ML-r2SCAN gives KZnP3O9 [R3] an ε(0) of 5.90.